1. BaMg6Si2As2 [I4/mmm], (100) surface: ML-r2SCAN meta-GGA ionization potential 3.55 eV
2. GeSi₂Te₆ [C2/c, #15]: ML-r2SCAN meta-GGA isotropic average of the lattice thermal conductivity tensor at 300 K without isotopic disorder (phonon Boltzmann equation, r2SCAN meta-GGA) 0.92 W m⁻¹ K⁻¹